Output of a DFT surrogate:

- amorphous Al41La37Si22 oxide: ML-r2SCAN with HSE06's shift (remark: a learned potential made the glass; this method failed a lab check) predicted optical band gap (Tauc) 6.15 eV